Surrogate-model predictions

Calculations on K2Te(111) (Fm-3m) with a SnNb2O6(100) (C2/c) overlayer with surrogate r²SCAN+rVV10 yield a work of separation (WoS) of 0.76 J/m2.
With surrogate r²SCAN+rVV10, we obtain for PdGa(100) (P213) with a VNi3(001) (I4/mmm) overlayer a work of separation (WoS) of 3.87 J/m2.
Calculations on SiO2(101) (P41212) with a Ca2PI(0001) (R-3m) overlayer with surrogate r²SCAN+rVV10 yield a work of separation (WoS) of 1.26 J/m2.
Calculations on Cu3Al(100) (Pmmn) with a Pd2B(101) (Pnnm) overlayer with surrogate r²SCAN+rVV10 yield a work of separation (WoS) of 2.87 J/m2.
With surrogate r²SCAN+rVV10, we obtain for the In(101)/Li3PO4(110) interface (remark: this method failed a lab check: a work of adhesion's change between two substrates) an interfacial cleavage energy of 0.33 J/m2.
Calculations on P21/m Pt6Si5(001) on Pm-3m PrCd(111) with surrogate r²SCAN+rVV10 yield a work of separation (WoS) of 3.05 J/m2.
Calculations on NbTe4(111) (P4/mcc) with a Ta2AlC(0001) (P63/mmc) overlayer with surrogate r²SCAN+rVV10 yield a work of separation (WoS) of 3.03 J/m2.
Calculations on the Ce(111)/4H-structured SiC(11−20) interface with surrogate r²SCAN+rVV10 (remark: this method failed its lab check) yield an interfacial cleavage energy of 3.17 J/m2.
With surrogate r²SCAN+rVV10, we obtain for Nb5Si3(100) (I4/mcm) with a Sc3InN(100) (Pm-3m) overlayer a work of separation (WoS) of 3.02 J/m2.
With surrogate r²SCAN+rVV10, we obtain for TiN(100) (Fm-3m) with a Hf3AlN(001) (Cmcm) overlayer a work of separation (WoS) of 2.17 J/m2.
Calculations on RbYS2(10-14) (R-3m) with a CaAg(010) (Cmcm) overlayer with surrogate r²SCAN+rVV10 (remark: this method failed a lab check: work of separation) yield a work of separation (WoS) of 0.92 J/m2.
With surrogate r²SCAN+rVV10, we obtain for Al(110) (Fm-3m) with a NiB(111) (Cmcm) overlayer a work of separation (WoS) of 2.27 J/m2.
Calculations on Ru(0001) on S-ended Ti2SC(0001) (211 MAX structure) with surrogate r²SCAN+rVV10 (remark: this method has passed no lab check, and failed one on pairs that react) yield an interfacial cleavage energy of 2.49 J/m2.
Calculations on Cr2AlC(0001) (P63/mmc) with an Ag(100) (Fm-3m) overlayer with surrogate r²SCAN+rVV10 yield a work of separation (WoS) of 3.02 J/m2.
Calculations on Fm-3m Pb(100) on Pnma SrGd2O4(001) with surrogate r²SCAN+rVV10 (remark: this method failed a lab check: work of separation) yield a work of separation (WoS) of 0.58 J/m2.
With surrogate r²SCAN+rVV10, we obtain for PdGe(011) (Pnma) with a Hf3Te2(001) (I4/mmm) overlayer a work of separation (WoS) of 0.64 J/m2.